Surrogate-model predictions for possibly hypothetical materials.

crystal	space group	theory	minimum plasma frequency [eV]
Zr5Sn3N	No. 193	ML-r2SCAN meta-GGA	2.00
ZrAlFe4	P-3m1	ML-r2SCAN meta-GGA	2.73
Ti2PdO	No. 63	ML-r2SCAN meta-GGA	2.27
TiRuZrZn	P4mm	ML-r2SCAN meta-GGA	2.32
Ba2MgNi3Ga4	No. 115	ML-r2SCAN meta-GGA	2.68
Ba3SnO2	C2/c	ML-r2SCAN+rVV10	0.33
NaTaB4	No. 25	ML-r2SCAN meta-GGA	1.70
Ba2Mg12Ta6Zn3Ge	I4/mcm	ML-r2SCAN meta-GGA	1.59
Ac3Y3Zr3Pt6Rh2	No. 189	ML-r2SCAN meta-GGA	1.90
Sr2PtSeN2	No. 47	ML-r2SCAN meta-GGA	0.54
HfSc3Si2P2	No. 156	ML-r2SCAN meta-GGA	2.26
MoGa2Sb2	No. 72	ML-r2SCAN meta-GGA	1.13